Rough figures, taken from calculations and perturbed at random

compound  space group  case  method  remark  result
monoclinic HfO2  P21/c  Mg on Hf's site next to Ti on Hf's site  approximate DFT-HSE06  Mg_Hf–Ti_Hf(-4) may not be converged  binding energy (positive if they attract) (Fermi level at the conduction band's bottom) -0.73 eV
beta-Ga2O3  C2/m  F on O's site next to Li on Ga's site  approximate DFT-HSE06  -  transition level above valence band (+2/+1) 0.45 eV
4H-silicon carbide  -  defect pair of B on the C site and the C vacancy  approximate DFT-HSE06  -  binding energy (positive if they attract) (B_C(-1) + v_C(+2) → B_C–v_C(+1)) 1.37 eV
α-quartz silicon dioxide  P3221  defect pair of the O vacancy and a H interstitial defect  approximate DFT-HSE06  -  binding energy (positive if they attract) (Fermi level at the conduction band's bottom) 1.17 eV